{"compound": "cesium rubidium neptunium oxide (Cs2RbNpO5)", "space_group": "P212121", "method": "ML-HSE06", "predicted bandgap [eV]": 3.35}